Formula & Symmetry & Theory & Estimated band gap [eV] \\
\hline
CaLa$_{2}$SnO & P4/mmm, tetragonal & ML-r2SCAN+rVV10 & 0.00 \\